Estimates for ideal, clean interfaces

compound, theory, remark, ideal work of separation [J/m²]
P42/n Zr3Ge(100) on I41/a BaMoO4(001), ML-estimated r2SCAN+rVV10, this method failed a lab check: work of separation, 1.6
Ni3Si (111) deposited on BaNb4O6 (001), ML-estimated r2SCAN+rVV10, -, 1.63
Xe (111) deposited on K3OI (110), ML-estimated r2SCAN+rVV10, -, 0.15
CaGa2As2 (10-14) deposited on Na2Se (111), ML-estimated r2SCAN+rVV10, -, 0.51
VB2 (10-12) deposited on Ga2Te5 (121), ML-estimated r2SCAN+rVV10, this method failed a lab check: work of separation, 2.22
TiSi (210) deposited on Nb3Si (100), ML-estimated r2SCAN+rVV10, -, 3.58
Fm-3m NbC(100) on R32 Ni3S2(01-12), ML-estimated r2SCAN+rVV10, -, 2.45
Ccce AuSn4(001) on P42/mnm SnO2(101), ML-estimated r2SCAN+rVV10, this method failed a lab check: work of separation, 1.12